# ML estimates

formula & space group & theory & remark & result \\
\hline
KInNb$_{2}$O$_{7}$ (100) & P2$_{1}$/c & ML-r2SCAN meta-GGA & - & surface energy σ 0.52 J m-2 \\
RbBe2GaSe4 & I-42m & ML-r2SCAN meta-GGA & - & electronic part of the relative permittivity at the r²SCAN level 5.33 \\
Ba$_{2}$HoAsO$_{6}$ & Fm-3m & ML-HSE06 hybrid DFT & - & electronic contribution to the dielectric constant 3.93 \\
amorphous Ga50Al46Th4 oxide & - & an ML model of a learned potential & - & mass density ρ$_{m}$ 3.86 g cm⁻³ \\
glassy Si–Al–Y–O–N (34.19 at.% Si, 0.71 at.% Al, 0.71 at.% Y, 52.16 at.% O and 12.23 at.% N) & - & ML-r²SCAN+rVV10 & a learned potential made the glass & energy of formation -2.55 eV per atom \\
Pnma TiSi(001) on Fd-3m MgAl2O4(110) & - & ML-r²SCAN+rVV10 & this method failed a lab check & interface separation energy 1.54 J m-2 \\
ScZrWO$_{6}$ & P4$_{2}$nm & ML-r²SCAN+U & without LO-TO splitting & ω$_{max}$(Γ) 833 1/cm \\
Ba$_{3}$AgNbS$_{6}$ & R-3c & ML-HSE06 with spin-orbit coupling where it matters, averaged at 300 K, over all directions & - & ⟨m$_{h}$*⟩ (HSE06) 1.42 m0 \\